Estimates, from a fitted model

# ML-estimated lattice constant c [nm]; ML-estimated compression modulus [GPa]; ML-estimated thermal conductivity [W/(m K)]; ML-estimated volume per atom [Å^3]; ML-estimated formation enthalpy [eV/atom]
P-31m P2NiO6 is 0.66 104 7.0 10.55 -2.17
intermetallic V(CoSn)₆ (#191) is 0.68 141 3.85 15.99 -0.12
P-62m Hf6Bi2Pd is 0.381 119 10.0 21.8 -0.46
I41/amd GdAl0.12Si1.88 is 1.10 91 12.2 19.08 -0.64
I4/mmm Er2Ti4Ge2Ni is 0.64 103 4.97 18.31 -0.64
intermetallic EuAl₁.₉₃Ga₂.₀₇ (#139) is 1.10 58 18.8 20.7 -0.47
potassium calcium aluminum phosphide (K₃Ca₃AlP₄) (#186) is 0.73 36.7 1.78 27.0 -0.97
P-6m2 ZrSe0.864S0.036 is 0.58 118 3.75 20.2 -1.48